At the ML-r2SCAN+rVV10 level, fcc Al(111)/monoclinic Nb2O5(100), fit 2 shows a minimum atom–atom distance between film and substrate of 1.8 angstrom.
At the ML-r2SCAN+rVV10 level, cubic La2O3(110)/orthorhombic PbZrO3(001) shows a minimum atom–atom distance between film and substrate of 2.0 angstrom.
According to ML-r2SCAN+rVV10, perovskite YScO3(110)/α-Li3N(10-10), fit 2 has a minimum atom–atom distance between film and substrate of 1.8 angstrom.
At the ML-r2SCAN+rVV10 level, hexagonal MoS2(0001)/orthorhombic BaCl2(001) shows a minimum atom–atom distance between film and substrate of 3.3 angstrom.
According to ML-r2SCAN+rVV10, hexagonal CdS(10-10)/cubic SrZrO3(100), fit 3 has a minimum atom–atom distance between film and substrate of 2.3 angstrom.
At the ML-r2SCAN+rVV10 level, γ′-Cu3Al(100)/hexagonal LiPd(10-11) shows a minimum atom–atom distance between film and substrate of 2.4 angstrom.
At the ML-r2SCAN+rVV10 level, hexagonal C(0001)/hexagonal LaZn5(10-10) shows a minimum atom–atom distance between film and substrate of 2.5 angstrom.
At the ML-r2SCAN+rVV10 level, MAX-phase Ti2AlN(0001)/trigonal CaZn2P2(0001) shows a minimum atom–atom distance between film and substrate of 2.5 angstrom.
According to ML-r2SCAN+rVV10, tetragonal SrHBr(001)/cubic CdSe(100), fit 3 has a minimum atom–atom distance between film and substrate of 3.0 angstrom.
At the ML-r2SCAN+rVV10 level, P4/mmm FePd(001) on R-3m Ba3P2O8(01-15) shows a minimum atom–atom distance between film and substrate of 2.0 angstrom.
At the ML-r2SCAN+rVV10 level, Fm-3m MgO(100) on C2/m Ca3V2O8(201) shows a minimum atom–atom distance between film and substrate of 2.0 angstrom.
At the ML-r2SCAN+rVV10 level, cubic CaS(100)/bcc V(100) shows a minimum atom–atom distance between film and substrate of 2.5 angstrom.